Task: estimate the ML-DFT-r2SCAN result for BaCu2Sn4Sr in Amm2, #38.
Answer: mean interband ε2 from 800 to 2500 nm 21.1

Task: estimate the ML-DFT-r2SCAN result for TiGe2BiSbO10 in C2/m (at 300 K).
Answer: tunnelling percent of conductivity 11.7